Estimates, from a fitted model

# ML-estimated fundamental gap [electron-volts]; ML-estimated highest optical phonon frequency [cm⁻¹]; ML-estimated volume per atom [Å³]; ML-estimated ε_∞; ML-estimated low-frequency dielectric constant
Sr0.85Ca0.15GeO3 is 4.72 876 13.8 3.18 12
La2.94Ce0.06CuGeSe7 is 1.93 273 25 7.2 16
BaCa0.95Nd0.05MgP2 is 1.67 325 26 7.3 17
In0.8Ga0.2P is 1.62 349 24 9.3 12
Mg0.9Fe0.1CO3 is 4.10 1513 9.6 2.68 6.9
Rb2B5 is 2.03 1321 16.6 6.2 10
In1.8Ga0.2Te3 is 1.05 213 35 8.7 15
Tl2Sb8Se3 is 0.62 190 30 21.7 62
NiV4Y2O13 is 2.19 937 13.2 4.12 11
Zr0.53Ti0.47PbO3 is 3.55 754 13.6 5.8 290
CoPb0.1I1.9 is 2.82 232 32 5.4 7.3
Zn0.4SrMg1.6N2 is 2.52 606 14.6 5.1 16
Cs2Sn2Br3F3 is 3.20 339 31 3.29 12
HfZn2O3 is 3.00 650 12.7 4.72 15
CdIn2SiAs4 (space group I-42m) is 0.94 386 26 11.5 14
AgAl0.95Ga0.05S2 is 3.25 454 21 5.1 7.5